Estimated by a model fitted to DFT

Crystal, System, Method, Migration barrier [eV]
AlAs, "interstitial ruthenium (Ruᵢ) diffusion, q = +1", surrogate HSE, 1.06